Predictions of a model fitted to DFT for real and hypothetical materials:

| formula | space group | case | theory | E_form [eV] |
|---|---|---|---|---|
| Pb1 Se6 Ti2 | C2/m | neutral Ti vacancy (V_{Ti}), in the titanium-rich limit | ML-r2SCAN meta-GGA | 5.5 |
| Co1 Hf2 Mn3 | R-3m | neutral Co vacancy (V_{Co}), in the cobalt-rich limit | ML-r2SCAN meta-GGA | 2.4 |
| Bi2 Gd1 I1 O4 | P4/mmm | neutral Gd vacancy (V_{Gd}), in the gadolinium-rich limit | ML-r2SCAN meta-GGA | 13.1 |
| K2 O11 S5 | C2/m | neutral O vacancy (V_{O}), in the oxygen-rich limit | ML-r2SCAN+U | 1.8 |
| Ge5 Se8 Te2 | P-4 | neutral Ge vacancy (V_{Ge}), in the germanium-rich limit | ML-r2SCAN meta-GGA | 1.2 |
| Au3 Sn2 Sr1 | P6/mmm | neutral Sn vacancy (V_{Sn}), in the tin-rich limit | ML-r2SCAN meta-GGA | 0.1 |
| Ba2 Ce1 O6 Th1 | P2₁/c | neutral O vacancy (V_{O}), in the oxygen-rich limit | ML-r2SCAN meta-GGA | 5.6 |
| Al4 In2 Mg2 Rh3 | P4mm | neutral In vacancy (V_{In}), in the indium-rich limit | ML-r2SCAN meta-GGA | 0.8 |
| CaSnGeO5 | C2/c | neutral O vacancy, O-rich | ML-r2SCAN meta-GGA | 3.9 |
| Ba2 Mo1 S6 Y1 | P2₁2₁2₁ | neutral Ba vacancy (V_{Ba}), in the barium-rich limit | ML-r2SCAN+U | 6.2 |
| Ca6 Ge1 In5 | Pm | neutral Ca vacancy (V_{Ca}), in the calcium-rich limit | ML-r2SCAN meta-GGA | 1.8 |
| Bi1 Mg2 O6 V1 | Cmcm | neutral vanadium vacancy (Vac_{V}), in the vanadium-rich limit | ML-r2SCAN meta-GGA | 13.1 |
| Al3 In2 | P-3m1 | neutral Al vacancy (V_{Al}), in the aluminum-rich limit | ML-r2SCAN meta-GGA | 0.2 |
| B4 Cr1 Pr1 | Pbam | neutral Cr vacancy (V_{Cr}), in the chromium-rich limit | ML-r2SCAN meta-GGA | 3.1 |
| Li3 S6 Sr2 U1 | C2/m | neutral S vacancy (V_{S}), in the sulfur-rich limit | ML-r2SCAN meta-GGA | 3.3 |
| SrKP | P63/mmc | neutral K vacancy, K-rich | ML-r2SCAN meta-GGA | 1.2 |
| Sr2YAlTe5 | Cmc21 | neutral Te vacancy, Te-rich | ML-r2SCAN+rVV10 | 2.9 |
| Mg1 N4 Ta2 | Pm-3 | neutral N vacancy (V_{N}), in the nitrogen-rich limit | ML-r2SCAN meta-GGA | 2.5 |
| La2 Rh2 Si1 | C2/c | neutral Si vacancy (V_{Si}), in the silicon-rich limit | ML-r2SCAN+rVV10 | 3.0 |
| Ni1 Pd2 S2 | Ibam | neutral Ni vacancy (V_{Ni}), in the nickel-rich limit | ML-r2SCAN meta-GGA | 1.2 |
| LiTbP4O12 | C2/c | neutral O vacancy, O-rich | ML-r2SCAN meta-GGA | 4.1 |
| Bi2 Ca1 O4 | P4₂/mbc | neutral Ca vacancy (V_{Ca}), in the calcium-rich limit | ML-r2SCAN+rVV10 | 9.9 |
| In4 Ni1 Sr1 | Pmma | neutral Ni vacancy (V_{Ni}), in the nickel-rich limit | ML-r2SCAN meta-GGA | 0.8 |
| N32 Zr31 | Pm-3m | neutral N vacancy (V_{N}), in the nitrogen-rich limit | ML-r2SCAN meta-GGA | 1.4 |
| Rh2 Zn1 Zr1 | C2 | neutral Rh vacancy (V_{Rh}), in the rhodium-rich limit | ML-r2SCAN meta-GGA | 1.8 |
| Ca1 Zn2 | Imma | neutral Ca vacancy (V_{Ca}), in the calcium-rich limit | ML-r2SCAN meta-GGA | 2.2 |
| B2 Ca1 Ti2 | Fddd | neutral B vacancy (V_{B}), in the boron-rich limit | ML-r2SCAN meta-GGA | 2.5 |
| As1 Ni2 Se2 | P6₃/mmc | neutral Ni vacancy (V_{Ni}), in the nickel-rich limit | ML-r2SCAN+rVV10 | 1.7 |
| Tb3Gd2NbMoO12 | Cm | neutral O vacancy, O-rich | ML-r2SCAN meta-GGA | 5.6 |
| lithium magnesium phosphate | Cmcm | neutral P vacancy (V_{P}), in the phosphorus-rich limit | ML-r2SCAN meta-GGA | 13.2 |
| Ag1 Cu2 La2 | P4/mbm | neutral Cu vacancy (V_{Cu}), in the copper-rich limit | ML-r2SCAN meta-GGA | 0.4 |
| Ac3InN | Pm-3m | neutral N vacancy, N-rich | ML-r2SCAN meta-GGA | 3.6 |